# Neural-network predictions for known or invented materials

an ML model of a dielectric-dependent hybrid+SOC run on KTaS3/YGaxLu1−xO3 (x = 0.25) heterojunction, strained to K0.5Ag0.5NbO3 (001) (remark: this method failed a lab check) finished: hole barrier from the first layer into the second = -0.41 eV
an ML model of a dielectric-dependent hybrid+SOC run on BaHfxSn1−xO3 (x = 0.25)/BaxPb1−xSnO3 (x = 0.5) heterojunction, strained to BiScO3 (001) (remark: this method failed a lab check) finished: hole barrier from the first layer into the second = -0.56 eV